Estimates from a network trained on simulations for possibly hypothetical materials (not first-principles results).

ML-r2SCAN+rVV10 with HSE06 band edges gives the interface between Co(0001) and LaAlO₃(112̄0) (rhombohedral perovskite type) an E_c − E_F at the interface of 1.56 eV. an ML model of a dielectric-dependent hybrid+SOC predicts that β-Al0.5In0.25Ga1.25O3/β-Al0.75Ga1.25O3 on β-In0.25Ga1.75O3(010) (remark: this method failed a lab check) has a valence band lineup (β-Al₀.₅In₀.₂₅Ga₁.₂₅O₃ measured from β-Al₀.₇₅Ga₁.₂₅O₃) of 0.06 eV. ML-r2SCAN+rVV10 predicts that P213 RhSi(110) on I-42d ZnGeAs2(101) (remark: this method failed a lab check) has a work of separation per unit area of 1.41 J m-2. ML-r2SCAN, with HSE06's ε∞ gives ZrO₂(CO₂) (space group C2) a total (electronic + ionic) dielectric constant of 12.2. ML-r2SCAN+rVV10 predicts that Zn5As4SeS9 (space group P-1) has an electron effective mass of 0.79 m₀. ML-r2SCAN meta-GGA gives a (111)-oriented Ni₆MgO₈ surface (space group Fm3̄m) a H adsorption energy (r2SCAN) of -1.63 eV. ML-r2SCAN meta-GGA predicts that Na₂Ga₂Te₃S (space group Cmcm) has a total (electronic + ionic) dielectric constant of 13.2. ML-r2SCAN+rVV10 predicts that 1L-Bi₂Te₃ in contact with Pb(100) has an unrelaxed work of separation W_sep of 0.39 J m-2. ML-r2SCAN with HSE06 band edges gives TiPt3 on Si(111), with segregated Zr (remark: this method failed a lab check) an E_c − E_F at the interface of 0.58 eV. ML-r2SCAN+U gives Tl₂ZnCoF₆ (space group Fm3̄m) (remark: without LO-TO splitting) a highest Γ-point phonon frequency of 462 1/cm. ML-r2SCAN+rVV10 gives a (210)-oriented CaPbSe₃ surface (space group Pnma) a work function Φ of 4.93 eV. ML-r2SCAN meta-GGA gives a (010)-oriented LaLuSc₂O₆ surface (space group Pmc2₁) an ionisation energy of 5.50 eV. ML-r2SCAN+rVV10 gives a (111)-oriented Cu₂SiO₄ surface (space group Fddd) (from the bulk band edges) an ionisation energy of 6.13 eV. ML-r2SCAN+rVV10 gives the interface between Ir(001) and Sc₂Si₂O₇(110) (thortveitite type) (remark: this method failed a lab check) an interface separation energy of 1.25 J m-2. ML-r2SCAN meta-GGA predicts that Mg9Ga4Si2Bi18 (space group Cmcm) has an estimated energy gap of 0.00 eV. ML-r2SCAN meta-GGA predicts that ScCoRhP₂ (space group I4̄m2) has a modulus of elasticity in shear of 92 GPa. ML-r2SCAN meta-GGA predicts that TbZnCuGe2 (space group P-3m1) has a resistivity ρ at 300 K of 29.0 micro-ohm cm. ML-r2SCAN+U gives NdIn(AsO₄)₂ (space group P2₁2₁2₁) (T/K = 300) a k_L (no isotope scattering) of 2.36 W/m-K. ML-r2SCAN+rVV10 gives In₂GaAlSiTe₄ (space group P1) an isotopically pure average lattice thermal conductivity at room temperature (r2SCAN, BTE) of 4.5 W/m-K. an ML model of the study of a defect (r2SCAN, against HSE06's band edges) predicts that Pm_Ni in Zr₃Ni₃Sb₄ (space group I4̄3d) (remark: further charges may be stable) has a mid-gap defect formation energy in the most favourable chemical-potential limit of 5.57 eV. an ML model of the study of adsorption in HSE06 (starting from r2SCAN's structures) predicts that a (112̄3)-oriented GdHfSbO₆ surface (space group P312) has an E_ads(H) from HSE06 of -0.85 eV. ML-HSE06 hybrid DFT predicts that Rb₃As₄OBr₂Cl₄F₇ (space group P1) has an E_form of -1.79 eV/atom. ML-r2SCAN meta-GGA gives ScMgB₄ (space group C2/m) a compression modulus of 162 GPa. ML-r2SCAN meta-GGA predicts that Sr3La2Ti2Ta2O15 (space group P-3m1) has an electron effective mass of 1.29 m₀. an ML model of the study of adsorption in HSE06 (starting from r2SCAN's structures) gives the (101̄0) surface plane of common salt (NaCl) (space group P6₃mc) an E_ads(H) from HSE06 of 2.09 eV. ML-r2SCAN meta-GGA predicts that YSc (space group I4) has a resistivity ρ at 300 K of 80 micro-ohm cm. ML-HSE06 hybrid DFT predicts that Sr_Ag in AgLi₂AsS₄ (space group P1̄) (remark: further charges may be stable) has an E(+1/0) - E_VBM of 2.01 eV. ML-HSE06 hybrid DFT gives Cl_O in ordered In₀.₅Ga₁.₅O₃ (space group P1̄) (remark: further charges may be stable) an E(+1/0) - E_VBM of 3.74 eV. ML-r2SCAN+U and HSE06 gives NiInLuO4 (space group I-42m) a total (electronic + ionic) dielectric constant of 15.3. ML-r2SCAN with HSE06 band edges predicts that F on O's site in Ba(OH)I (space group Pnma) (in the growth that favours it most) (remark: further charges may be stable) has a defect formation enthalpy with the Fermi energy at midgap of 2.42 eV. ML-r2SCAN+rVV10 with HSE06 band edges gives 1L-SnS in contact with TaC(100) (remark: this method failed a lab check) an E_c − E_F at the interface of 0.54 eV. ML-r2SCAN with HSE06 band edges predicts that interstitial H in La2MgPtO6 (space group P21/c) (in the growth that favours it most) (remark: further charges may be stable) has a defect formation enthalpy with the Fermi energy at midgap of 1.71 eV.